Estimated by a model fitted to DFT

We ran surrogate r2SCAN+rVV10 on a BAs(111)B/RbErO$_2$(0001) stack and found that its interfacial work of separation is 0.53 J/m2.
When Ce(111) on top of Ti-terminated Ti$_2$GaC(0001) is calculated with surrogate r2SCAN+rVV10 (remark: this method has passed no lab check, and failed one on pairs that react), the interfacial work of separation is 3 J/m2.
We ran surrogate r2SCAN+rVV10 on a RbSmS$_2$(11-20)/As$_2$SO$_6$(001) stack and found that its interfacial work of separation is 0.58 J/m2.
We ran surrogate r2SCAN+rVV10 on an IrO$_2$(100)/Nb$_3$B$_2$(111) stack and found that its interfacial work of separation is 4.99 J/m2.
When a CoB(001)/Ti$_3$AlC(111) stack is calculated with surrogate r2SCAN+rVV10, the interfacial work of separation is 5.95 J/m2.
We ran surrogate r2SCAN+rVV10 on a Hf$_2$Te(001)/Cs$_2$TeBr$_6$(100) stack (remark: this method failed a lab check: work of separation) and found that its interfacial work of separation is 0.39 J/m2.
When a Bi$_2$Te$_3$(0001)/Mg$_4$Ta$_2$O$_9$(0001) stack is calculated with surrogate r2SCAN+rVV10, the interfacial work of separation is 0.38 J/m2.
We ran surrogate r2SCAN+rVV10 on a LaCuOS(102)/NaLuS$_2$(10-14) stack and found that its interfacial work of separation is 1.09 J/m2.
When a Mo$_2$B(001)/PtS(101) stack is calculated with surrogate r2SCAN+rVV10 (remark: this method failed a lab check: work of separation), the interfacial work of separation is 3.42 J/m2.
We ran surrogate r2SCAN+rVV10 on an Al(110)/BiGaO$_3$(001) stack (remark: this method failed a lab check: work of separation) and found that its interfacial work of separation is 1.27 J/m2.
When a NbB$_2$(0001)/BeTe(111)B stack is calculated with surrogate r2SCAN+rVV10 (remark: this method failed a lab check: work of separation), the interfacial work of separation is 2.23 J/m2.
When a HfO$_2$(001) (Pbca)/BiGaO$_3$(100) stack is calculated with surrogate r2SCAN+rVV10, the interfacial work of separation is 1.78 J/m2.